Compound	Symmetry	Case	Theory	Remark	Result
ScGaYGdO6	P-1	-	ML-HSE06	without LO-TO splitting	highest phonon wavenumber at q = 0 (without LO–TO splitting) 686 cm⁻¹
KGeNbO5	C2/c	-	ML-r²SCAN	without LO-TO splitting	highest phonon wavenumber at q = 0 (without LO–TO splitting) 942 cm⁻¹
amorphous B22As23Se55	-	-	ML-r²SCAN+rVV10	a learned potential made the glass	formation energy per atom -0.18 eV atom⁻¹
HfZr3Sn2	P-4m2	-	ML-r²SCAN	-	estimated band gap Eg 0.00 eV
amorphous La0.8Hf0.2O1.37N0.15 on GaN	-	-	ML-r²SCAN with hybrid band edges	a learned potential made the glass; this method failed a lab check	barrier height for electrons going from GaN to La0.8Hf0.2O1.37N0.15 1.49 eV
film of Nb3Ga2 on Si (001), with interfacial Ge	-	-	ML-r²SCAN with HSE06 band edges	this method failed a lab check	Schottky barrier Φn 0.35 eV
kappa-Mo4Hf9P	-	-	ML-r²SCAN	-	estimated band gap Eg 0.00 eV
Zr2Ni3Ho	Imma	-	ML-PBEsol	-	bulk modulus 128 GPa
1L-PtTe2 contacted by Sn (101)	-	-	ML-r²SCAN+rVV10	-	ideal work of separation (unrelaxed) 0.53 J m⁻²
Mg2Cd2Te3Se	C2	In on Cd's site	ML-DD-RSH-CAM	further charges may be stable	charge-state transition level (+1/0) referenced to the VBM 2.53 eV
Zr3Ge	Pm-3m	(111) surface	ML-BEEF-vdW, on RPBE's structures	-	adsorption energy ΔE_H calculated with the BEEF-vdW functional -1.10 eV
Co10Al3Ti4	P4/mmm	-	ML-r²SCAN	-	estimated band gap Eg 0.00 eV
B23H16S	P-1	-	ML-r²SCAN+rVV10	-	effective mass of electrons 6.1 m_0
P6/mmm SrPd5(10-10) on I4/mmm Pt2Si(112)	-	-	ML-r²SCAN+rVV10	this method failed a lab check	ideal work of separation (W_sep) 3.16 J m⁻²
GaPSb (Sb content 31.25%)–Al0.4375Ga0.5625As0.75Sb0.25 heterointerface on a (001) InP substrate	-	-	ML-HSE06+SOC	this method failed a lab check	barrier height for holes going from GaP0.6875Sb0.3125 to Al0.4375Ga0.5625As0.75Sb0.25 0.20 eV
AuSn (10-11)/BeF2 (0001) (P-3m1) interface	-	-	ML-r²SCAN+rVV10 with HSE06 band edges	this method failed a lab check	Schottky barrier Φn 3.44 eV